Estimates for ideal, clean interfaces

trigonal Pr2O3(0001)/CdBr2(0001) junction; estimated r²SCAN+rVV10; work of interfacial separation: 0.5 J/m²
Pnma Ir2Si(010) on Fm-3m ScAs(100); estimated r²SCAN+rVV10; work of interfacial separation: 2.3 J/m²